formula  space group  theory  electrical resistivity at 300 K [μΩ cm]
Y4MgSe5  I4/m  ML-PBEsol+SOC  45.6
V$_2$Mo  #164  ML-r2SCAN meta-GGA  16.4
AlZn$_8$Ni$_6$B$_6$  #166  ML-PBEsol+SOC  22.0
Zr2NbMgB5  P3m1  ML-GGA-PBEsol  13.6